These calculated values have been blurred a little, so none is exact

[approximate r2SCAN] In2O3 (space group Ia-3), migration of interstitial C, bixbyite, charge +4: migration energy (in all three dimensions) = 1.67 eV
[approximate HSE06] monoclinic HfO2, complex of Lu substituting for Hf and a Mg_Hf substitution (remark: the host may rearrange around Lu_Hf–Mg_Hf(-1)): energy of the -1/-3 transition above the valence band top = 1.69 eV